Rough figures, taken from calculations and perturbed at random

[approximate r2SCAN meta-GGA] CdTe in F-43m, Co migration by the interstitial mechanism, zinc-blende, charge +2, unpaired electrons: 3: energy barrier for three-dimensional migration = 0.73 eV
[approximate r2SCAN meta-GGA] zincblende GaP, Zr_i migration, q = +1, unpaired electrons: 3 (remark: If the spin changes on the way, to 1 unpaired electrons, the barrier in r2SCAN could be as low as 1.49 eV; If the spin changes on the way, to 1 unpaired electrons, the barrier in HSE06 could be as low as 1.59 eV): energy barrier for three-dimensional migration = 2.62 eV
[approximate r2SCAN meta-GGA] hcp Co, cobalt-vacancy-assisted migration of cobalt-site copper: energy barrier for three-dimensional migration = 0.58 eV
[approximate r2SCAN meta-GGA] zincblende ZnTe, Cr_i migration, q = +1, unpaired electrons: 5: energy barrier for three-dimensional migration = 0.3 eV
[approximate r2SCAN meta-GGA] bixbyite In2O3, interstitial vanadium diffusion, q = +3, unpaired electrons: 2: energy barrier for three-dimensional migration = 1.94 eV
[approximate r2SCAN meta-GGA] CaF2 in Fm-3m, Sc migration by the vacancy mechanism, fluorite-type, on Ca's site, paired with a vacancy of Ca, charge -1: energy barrier for three-dimensional migration = 2.15 eV
[approximate HSE06 hybrid DFT] C in Fd-3m, N migration by the interstitial mechanism, diamond-cubic, charge 0, unpaired electrons: 1: energy barrier for three-dimensional migration = 2.24 eV
[approximate HSE06 hybrid DFT] β-Ga2O3, H_i migration, q = +1: E_mig along [0 1 0] = 0.69 eV